Q: What does ML-r2SCAN give for La₆Sm₂CuO in Fm3̄m?
A: The absorption cross section per unit volume of a small sphere in water from 700 to 1350 nm is 3.96 μm²/μm³.